Every entry in this file is a machine-learned estimate of what the listed functional would return, not a calculated or measured result. Some random noise has been added.

What does surrogate r2SCAN give for the best-site segregation energy of Te on the Si sublattice sitting between the TiN film and the Si(001) surface (remark: an idealized interface)? -2.80 eV.
Method: surrogate HSE06; property: neutral binding energy (referenced to the two isolated neutral defects, positive if pairing is favoured); structure: a complex of Co on the Si sublattice and an extra vanadium atom between lattice sites at nearest-neighbour separation in 3C-SiC; value: 3.67 eV.
[surrogate HSE06] The pair dissociation energy (energy needed to split the neutral pair into isolated neutral defects) for the nearest-neighbour pair of the Ni-on-Si substitution and a single Zr atom replacing Si in SiGe is 1.0 eV.
Surrogate r2SCAN relaxed work of separation (impurity left on the energetically preferred surface) for a film of Sb(0001) on Sr-ended SrMoO3(001) (cubic perovskite structure) with 1.71 ML of B at the interface (remark: not checked against measurements): 0.4 J/m2.
Surrogate r2SCAN+rVV10 film-substrate work of separation (including relaxation, with the impurity remaining on the surface where it is more stable) for bixbyite-type Y2O3(110) coated with TiN(001), with Mg at 12.6 atoms per nm² at the boundary (remark: this method failed a lab check: a work of adhesion's change between two substrates): 1.3 J/m2.
Estimated relaxed interfacial work of separation for Nb(110) on MgO(001) (rock salt structure) with S at a coverage of 1/4 ML between them (remark: not checked against measurements) (surrogate r2SCAN): 0.2 J/m2.
Surrogate HSE06 complex binding energy (sum of the two neutral formation energies minus that of the neutral pair) for an interstitial O atom immediately neighbouring the Au_i defect in bixbyite Y2O3: about 1.6 eV.
According to surrogate HSE06, the binding energy (drop in energy from two distant neutral defects to one neutral pair) for Ru substituting for Si in the first coordination shell of the In-on-Si substitution in SiGe, ordered as zinc blende (the real alloy is random) equals 0.52 eV.
At the surrogate HSE06 level, the neutral-pair binding energy (positive when the pair is more stable than its separate neutral parts) for a defect pair in zinc-blende GaAs with Ag substituting for Ga next to a single Ti atom replacing Ga is about 1.31 eV.
Surrogate HSE06 predicts the stepwise interstitial binding energy for a single Pd interstitial added to a cluster of two Al substituted next to a vacancy in germanium (remark: all defects neutral) to be 2.9 eV.
